At the ML-r²SCAN with HSE06 band edges level, the point defect Li_Cd in Ag2CdSiSe2S2 (space group C2) (in the growth limit that most favours this defect) (remark: further charges may be stable) shows a charge-state 0 formation energy (E_F at the VB maximum) of 0.73 eV. At the ML-r²SCAN+rVV10 and r²SCAN level, K3AgO (space group Pm-3m) shows a hole Fröhlich parameter α_h of 4.2. According to ML-r²SCAN+U+rVV10, MnAs2F8 (space group C2/m) has a minimum phonon thermal conductivity of 0.628 W m⁻¹ K⁻¹. At the ML-r²SCAN+rVV10 level, monoclinic Nb2O5(111)/hexagonal WS2(0001) shows a potential step due to the interface dipole of 0.22 eV. According to ML-r²SCAN+rVV10, ordered Hg0.5Cd0.5Te (space group P-4m2) has a heat capacity per unit mass at constant volume and 298 K of 0.171 J g⁻¹ K⁻¹. According to ML-r²SCAN, the neutral point defect V_Al in PrAgAl (space group Imm2) (remark: 4f moments left out) has a change in total cell magnetization due to one vacancy of 0.000 μB. According to ML-r²SCAN+U+rVV10, Ge6H18N2O10Te2Mn2 (space group P21/c) has a B/G of 2.02. According to ML-r²SCAN+U, ScCrSbO6 (space group P42nm) has a m_h* (ab plane) of 2.84 m_e. At the ML-r²SCAN level, FePd6Ga (space group P4/mmm) shows a largest principal plasma frequency of 4.70 eV. At the ML-r²SCAN+rVV10 level, C28H30N4O2Mo2 (space group P-1) shows an E(VB) − E(VB−1) of 0.118 eV. At the ML-r²SCAN level, InGeSbO6 (space group P42nm) shows a hole polaron binding energy of 212 meV. According to ML-r²SCAN with HSE06 band edges, the point defect F_S in Dy2SeS2 (space group P21/c) (in the growth limit that most favours this defect) (remark: further charges may be stable) has a charge-state +1 formation energy (E_F at the VB maximum) of -0.91 eV. At the ML-HSE level, Cs3La2IrSe6 (space group C2/m) shows an estimated lowest direct energy gap with spin–orbit effects of 2.39 eV. At the ML-r²SCAN level, Nb3FePt4Rh8 (space group P4/mmm) shows a universal anisotropic index of 0.31. According to ML-r²SCAN+rVV10 shifted to the HSE06 gap, Rb4Au2AsP (space group Amm2) has a direct absorption onset at α = 10 μm⁻¹ of 2.38 eV. At the ML-r²SCAN+rVV10 and r²SCAN level, CaPb2SnS4 (space group P2/m) shows a highest polar LO phonon frequency of 256 cm⁻¹.